Neural-network predictions for possibly hypothetical materials.

CaTi₂O₄(001) on TbVO₄(110)
functional: ML-r2SCAN+rVV10 with HSE06 band edges
remark: this method failed a lab check; 4f levels left out
ΦBn: 0.4 eV